Predictions of a model fitted to DFT for possibly hypothetical materials.

* RuAg3ClF6 [No. 127]: ML-DFT-HSE06 electronic polarizability 17.2 Å³ per formula unit
* Sr2ThGa3SnPd4 [P-3m1]: ML-DFT-r2SCAN atomisation energy per atom 4.18 eV atom⁻¹